1. MgZn₂N₂ (P-3m1): ML-DFT-HSE06 reflectance below the gap 0.193
2. Na₅Ho₄Ge₄O₁₆F (P-1): ML-DFT-r2SCAN reflectance below the gap 0.074